Estimates, from a fitted model

For each compound: ML-estimated thermal conductivity k [W/(m K)]; ML-estimated linear expansion coefficient [ppm/K]; ML-estimated average volume per atom [Å³/atom]
Er0.74Mn1.26O3 (P63cm), 3.3 8 11.71
SnFeTe, 3.1 16 21.6
EuZn0.25Cd0.75Sb2, 1.0 16 28.7
CsPO2, 1.5 27 21.3
RbBr0.04Cl0.96, 2.3 39 36.0
BiSbS3 (No. 62), 0.79 17 24.6
GaRbSe2, 1.5 23 30.2
Ge0.93Sn0.07, 10 6.4 23.4
NaIO2, 1.7 31 17.27
In3LaCa4O10, 2.0 10 14.20
CaZn1.7Ni0.3As2, 2.1 15 20.4
Ga2W (Fddd), 12 11 15.45
PdSiSe3, 4.6 11 23.7
Be0.95Mg0.05SnAs2, 7.5 6.3 22.1
Zn2BaO3, 2.7 13 14.03
Li3OH, 5.5 27 8.47
Pb4FeHf, 7.3 18 23.0
GeBiTe3, 0.71 15 32.2
Mg2CaP2, 6.7 13 21.7
Re3Na2Se4I3, 0.8 24 28.7
V2Tl8S9, 0.34 22 26.7
Ti2La2Se7, 0.57 16 23.9
Fe0.1Cd0.9O, 4.2 11 13.33
Al0.85In0.15As, 14 4.6 23.4